Surrogate-model predictions

We ran estimated r2SCAN+rVV10 on R-3 ScCl3(0001) on P-3m1 ZrS2(0001) and found that its work of separation is 0.24 J/m².
We ran estimated r2SCAN+rVV10 on a V3B2(100)/ZrAl3(101) junction and found that its work of separation is 4.25 J/m².
When a SrMnO3(100)/PbSb2O6(10-12) junction is calculated with estimated r2SCAN+rVV10, the work of separation is 1.68 J/m².
We ran estimated r2SCAN+rVV10 on Pnma PdGe(101) on P-3m1 Ge2As2Te5(0001) (remark: this method failed a lab check: work of separation) and found that its work of separation is 1.03 J/m².